## amorphous Al71Zr24Ti5 oxide
ML-r2SCAN results
remark: a learned potential made the glass
static dielectric constant ε_0: 13

## intermetallic TaW2Mo in Cmc21, #36
ML-r2SCAN results
G-modulus: 124 GPa

## Ag2FeO2(PO4) in C2/m, #12, (20-1) slab, from the bulk band edges
ML-r2SCAN results
ionisation energy: 6.6 eV

## USiGa5 in P4/mmm, #123, (112) slab
ML-r2SCAN results
work function Φ: 4.0 eV

## InAlP2 (001) covered by Ni2P
ML-r2SCAN with HSE06 band edges results
remark: this method failed a lab check
n-type SBH: 1.2 eV

## amorphous SiO2/HfO2 gate stack with 10.9×10¹⁴ cations/cm² in its 50% Mg–50% Sr oxide dipole layer
ML-r2SCAN results
remark: a learned potential made the glass; this method failed a lab check; the HfO2 is largely crystalline
ΔV_T: -0.82 V

## ScRaO3 (scandium radium oxide) in Cc, #9
ML-HSE06 results
estimated E_g: 3.7 eV

## melt-quenched amorphous Sn0.48In0.27Ge0.25Ox
ML-r2SCAN results
remark: a learned potential made the glass
static dielectric constant ε_0: 14

## In0.5Ga0.5As0.875P0.125–GaAs0.75P0.125Sb0.125 heterointerface grown on InP(110)
ML-HSE06 + spin-orbit coupling results
remark: this method failed a lab check
barrier height for electrons going from the first layer to the second layer: 0.0 eV

## LaAmMoO6 (lanthanum americium molybdenum oxide) in C2/c, #15
ML-HSE06 results
estimated E_g: 2.3 eV

## P63/mmc Mg(10-11) on Pmc21 InGaN2(100) [wurtzite (11-20)]
ML-r2SCAN+rVV10 with HSE06 band edges results
remark: this method failed a lab check
n-type SBH: 0.0 eV

## TeSe in Cmcm, #63, (131) slab
ML-r2SCAN+rVV10 results
surface energy γ: 0.2 J m-2

## BaZnGeTe4 in Ama2, (131) surface
ML-r2SCAN+rVV10 results
surface energy γ: 0.4 J m-2

## Y2Ni3AlGe4 (yttrium nickel aluminum germanide) in P-4m2, #115
ML-r2SCAN results
E_f: -0.7 eV per atom

## Al3Ta on amorphous ZrO2
ML-r2SCAN results
remark: a learned potential made the glass
unrelaxed W_sep: 2.1 J m-2

## intermetallic BaMg6Zn3Pt5 in Pm-3m, #221
ML-r2SCAN results
Drude plasma energy ħΩ_p: 4.4 eV